Machine-learning estimates, not calculations

We ran surrogate r2SCAN+rVV10 on a Ti (0001)/YAlO<sub>3</sub> (001) stack (remark: this method failed a lab check: a work of adhesion's change between two substrates) and found that its work of separation is 2.55 J/m².
When Fm-3m NaI(110) on P42/mnm MgSb2O6(001) is calculated with surrogate r2SCAN+rVV10, the work of separation is 0.6 J/m².
When the RhSi (111)/Li<sub>2</sub>O (111) interface is calculated with surrogate r2SCAN+rVV10 (remark: this method failed a lab check: work of separation), the work of separation is 1.29 J/m².
We ran surrogate r2SCAN+rVV10 on the NbGe<sub>2</sub> (10-11)/monoclinic BiVO<sub>4</sub> (010) interface (remark: this method failed a lab check: work of separation) and found that its work of separation is 1.09 J/m².
We ran surrogate r2SCAN+rVV10 on a CuZn (110)/ZnAl<sub>2</sub>O<sub>4</sub> (001) stack (remark: this method failed a lab check: a work of adhesion's change between two substrates) and found that its work of separation is 0.88 J/m².
We ran surrogate r2SCAN+rVV10 on the ThNi<sub>2</sub> (0001)/ThRh<sub>3</sub> (100) interface and found that its work of separation is 4.69 J/m².
We ran surrogate r2SCAN+rVV10 on the RbTmO<sub>2</sub> (10-11)/RbSmO<sub>2</sub> (10-11) interface and found that its work of separation is 0.78 J/m².
When the TiAl<sub>3</sub> (112)/HfMo<sub>2</sub> (110) interface is calculated with surrogate r2SCAN+rVV10, the work of separation is 3.91 J/m².
We ran surrogate r2SCAN+rVV10 on K(110) on NiGe(111) (MnP structure) (remark: this method has passed no lab check, and failed one on pairs that react) and found that its work of separation is 1.2 J/m².
We ran surrogate r2SCAN+rVV10 on the YTaO<sub>4</sub> (001)/CaMoO<sub>4</sub> (001) interface and found that its work of separation is 1.66 J/m².
When P-6m2 WC(10-10) on P4/mbm V3B2(100) is calculated with surrogate r2SCAN+rVV10, the work of separation is 6.19 J/m².
When the Ni<sub>3</sub>Si (100)/Nb<sub>5</sub>Si<sub>3</sub> (110) interface is calculated with surrogate r2SCAN+rVV10, the work of separation is 5.23 J/m².